Q: What does ML-r2SCAN+U+rVV10 give for SeH4CrF4 [P4_2/mbc]?
A: The electron effective mass m* is 2.26 m_e.